These calculated values have been blurred a little, so none is exact

Task: estimate the approximate hybrid DFT (HSE06) result for the nitrogen–lanthanum complex (N(O)–La(Hf)) in hafnon (HfO4Si) (remark: La_Hf–N_O(+1) has rearranged away from the named sites; the host may rearrange around La_Hf–N_O(+1)).
Answer: binding energy ((La(Hf)-N(O))^{+} from La(Hf)^{-} + N(O)^{2+}, positive means attraction) 0.85 eV

Task: estimate the approximate hybrid DFT (HSE06) result for the vacancy–tellurium complex (V(Ga)–Te(P)) in 3C-GaP (remark: v_Ga can rearrange into a lower defect).
Answer: binding energy ((Te(P)-V(Ga))^{+} from Te(P)^{+} + V(Ga)^{0}, positive means attraction) 0.85 eV

Q: What does approximate hybrid DFT (HSE06) give for the titanium–germanium complex (Ti(Zr)–Ge(Zr)) in baddeleyite (O2Zr)?
A: The binding energy ((Ge(Zr)-Ti(Zr))^{0} from Ge(Zr)^{0} + Ti(Zr)^{0}, positive means attraction) is 0.3 eV.

Task: estimate the approximate hybrid DFT (HSE06) result for the sulfur–hafnium complex (S(N)–Hf(Al)) in wurtzite AlN.
Answer: binding energy ((Hf(Al)-S(N))^{0} from Hf(Al)^{0} + S(N)^{0}, positive means attraction) 0.91 eV

Q: What does approximate hybrid DFT (HSE06) give for the vacancy–phosphorus complex (V(W)–P(Se)) in 2H-Se2W (remark: P_Se–v_W(0) can rearrange into a lower defect; P_Se–v_W can rearrange into a lower defect)?
A: The binding energy (neutral pair from neutral constituents, positive means attraction) is 0.49 eV.

Q: What does approximate hybrid DFT (HSE06) give for the yttrium–magnesium complex (Y(Hf)–Mg(Hf)) in HfO2 in Pca21, #29 (remark: the host may rearrange around Mg_Hf(+1); the host may rearrange around Y_Hf(+1))?
A: The binding energy (Fermi level at the host's own trapped hole's level, positive means attraction) is 0.31 eV.

Task: estimate the approximate hybrid DFT (HSE06) result for the boron–boron complex (B(Si)–B(Si)) in zinc-blende Si0.5Ge0.5 (alloy with ordered site occupancy) (remark: B_Si–B_Si(-2) can rearrange into a lower defect; B_Si(-1) can rearrange into a lower defect).
Answer: binding energy (Fermi level in the middle of the gap, positive means attraction) -0.57 eV

Q: What does approximate hybrid DFT (HSE06) give for Sn on Ga's site next to interstitial H in beta-Ga2O3 in C2/m?
A: The binding energy ((Sn(Ga)-H(i))^{2+} from Sn(Ga)^{+} + H(i)^{+}, positive means attraction) is -0.94 eV.

Q: What does approximate hybrid DFT (HSE06) give for the hydrogen–aluminum complex (H(i)–Al(Y)) in C-type O3Y2?
A: The binding energy (neutral pair from neutral constituents, positive means attraction) is 0.54 eV.

Q: What does approximate hybrid DFT (HSE06) give for C on O's site next to interstitial H in α-Al2O3 in R-3c?
A: The binding energy ((C(O)-H(i))^{3+} from C(O)^{2+} + H(i)^{+}, positive means attraction) is 0.96 eV.

Task: estimate the approximate hybrid DFT (HSE06) result for the nitrogen–calcium complex (N(O)–Ca(La)) in rhombohedral AlLaO3 in R-3c, #167.
Answer: binding energy ((Ca(La)-N(O))^{3+} from Ca(La)^{-} + N(O)^{4+}, positive means attraction) 1.71 eV

Task: estimate the approximate hybrid DFT (HSE06) result for the tungsten–germanium complex (W(In)–Ge(In)) in c-In2O3.
Answer: binding energy ((Ge(In)-W(In))^{4+} from Ge(In)^{+} + W(In)^{3+}, positive means attraction) -0.48 eV